According to ML-r²SCAN, Mg8Ti9Ag10 (R-3m) has an ωp of 2.16 eV.